Estimated by a model fitted to DFT

tetragonal WSi2(110) with a CaF2-type NiSi2(111) overlayer; ML-estimated r2SCAN+rVV10; work of separation: 2.62 J/m²
B-terminated YB2(0001)–Ta(110) interface; ML-estimated r2SCAN+rVV10 (remark: this method has passed no lab check, and failed one on pairs that react); work of separation: 6.91 J/m²
I41/amd MoB(001) on Pm-3m Mg3NF3(100); ML-estimated r2SCAN+rVV10 (remark: this method failed a lab check: work of separation); work of separation: 1.14 J/m²
rhombohedral Bi(0001) with a cubic LaNi2(111) overlayer; ML-estimated r2SCAN+rVV10; work of separation: 1.49 J/m²
B2 SmRh(100) with a cubic V3Ge(100) overlayer; ML-estimated r2SCAN+rVV10; work of separation: 4.62 J/m²
Fm-3m Cu(110) on Fd-3m ScNi2(100); ML-estimated r2SCAN+rVV10; work of separation: 3.88 J/m²
Fm-3m Fe3Si(110) on Pnnm InS(010); ML-estimated r2SCAN+rVV10 (remark: this method failed a lab check: work of separation); work of separation: 2.37 J/m²
defect chalcopyrite ZnIn2Se4(100) with a chalcopyrite MgGeAs2(001) overlayer; ML-estimated r2SCAN+rVV10; work of separation: 1.17 J/m²
P6222 TaGe2(10-11) on P6/mmm LaZn5(10-10); ML-estimated r2SCAN+rVV10; work of separation: 2.67 J/m²
VC(001)–Fe(110) interface; ML-estimated r2SCAN+rVV10 (remark: this method has passed no lab check, and failed one on pairs that react); work of separation: 3.73 J/m²
monoclinic Ni3Sn4(100) with a tetragonal NbP(001) overlayer; ML-estimated r2SCAN+rVV10; work of separation: 3.9 J/m²
double perovskite Ca3WO6(10-1) with a rhombohedral BaTiO3(11-20) overlayer; ML-estimated r2SCAN+rVV10; work of separation: 2.3 J/m²